Estimates, from a fitted model

For each compound: ML-estimated energy gap [electron volts]; ML-estimated thermal conductivity [W/(m K)]; ML-estimated highest phonon frequency [cm⁻¹]; ML-estimated tensile modulus [GPa]; ML-estimated static permittivity
Se0.9Rh0.1 | 1.26 1.5 280 36.0 12.5
Sb$_2$SeOP$_{0.03}$I$_{1.97}$ | 1.73 0.79 550 26.8 30.5
TeO | 2.18 4.3 530 58 21.3
Sc$_{0.02}$Tl$_2$InGa$_{0.98}$Se$_4$ | 1.56 0.47 270 36.7 23.6
MnSe$_{0.2}$S$_{0.8}$ | 2.90 2.6 310 59 11.9
CaMgGe0.85Si0.15 | 0.60 2.2 290 91 26.7
CsSnAs | 0.63 1.0 210 34.5 13.1
Ag$_2$Co$_2$TiO$_6$ (C2/m) | 1.53 2.2 710 125 15.3
BaBiNO$_5$ | 3.09 1.2 1400 43.0 12.1
HoH$_2$BrO$_2$ | 5.40 1.6 2300 75 11.1
HgC$_2$(ON)$_2$ (C2/m) | 4.00 1.7 2200 22.6 7.3
Sr$_3$SnSb$_8$Te$_3$Se$_{14}$ | 0.73 0.48 210 43.1 79
Cu3PS3Se0.85Te0.15 | 1.97 1.5 480 82 10.2
CaPbO$_3$ | 2.32 2.8 590 144 18.0
Sr$_2$Ca$_{0.1}$Cd$_{0.9}$TeO$_6$ | 3.96 2.0 760 134 14.4
K3WClO4 | 5.14 1.3 910 31.7 6.1